Estimates, from a fitted model

# ML-estimated dielectric constant; ML-estimated atomic volume [Å³]; ML-estimated thermal conductivity [W/(m K)]; ML-estimated compression modulus [gigapascals]
Cu2MgO7Si2 is 6.9, 11.01, 4.3, 110
MgAg2S2 is 15.5, 19.07, 0.63, 66
AgTa0.6Nb0.4O3 is 407, 12.18, 2.0, 160
Sr3KNbO6 is 17.8, 15.83, 1.3, 80
SrLaMnNbO7 is 35.1, 12.57, 1.6, 140
MgSn2O5 is 9.8, 12.20, 10, 160
CuO3Ti is 19.1, 10.98, 4.1, 90
As4Mg5Sr is 14.0, 23.7, 4.2, 50
Te0.95Se0.05O2 is 22.3, 14.81, 1.7, 51
Be0.85Mg0.15O is 7.9, 7.51, 36, 200
BaLa2MnO5 is 28.1, 15.83, 1.8, 100
EuO6SnTa is 20.7, 12.76, 4.9, 160
cubic Fe0.186Co0.744O (Fm-3m) is 15.4, 9.87, 7.3, 180
NaNbNiO4 is 12.9, 11.90, 2.6, 110
orthorhombic EuNbO6Zr (Pnma) is 29.0, 12.65, 3.0, 150
Sr3TbP3S12 is 9.9, 24.1, 1.0, 38
AgSbSe2Te is 63, 25.8, 0.41, 44
BiNb3O12Sr3 is 51, 13.77, 1.0, 120
Ga2Na3O6Y is 9.4, 13.74, 4.0, 79
Mg2O6ScTa is 17.4, 10.92, 5.0, 170
SnCl is 22.7, 29.1, 4.8, 22
F3NaSr is 8.3, 14.97, 2.9, 55
cubic Ba1.96Sr0.04HoNbCe0.018O6.036 (Fm-3m) is 40.7, 15.03, 2.8, 150
O7Tb3V is 19.0, 13.12, 1.4, 140